Formula, Symmetry, Method, Intraband plasma frequency [eV]
Ca3La4In4Ir4, Amm2, ML-r²SCAN, 2.45
HfNiSn, Cmcm, ML-r²SCAN, 3.05
ZrPd8Ga2, C2/m, ML-r²SCAN, 3.65
Hf2ZrIn, I4/mmm, ML-r²SCAN, 3.53
Mo2CuSb3, P-4m2, ML-r²SCAN, 2.39
TaNi2Al4S2, R3m, ML-r2SCAN+rVV10, 3.10
CaInGe, P21/c, ML-r²SCAN, 2.10
W2Ni3C5, Imm2, ML-r²SCAN, 2.88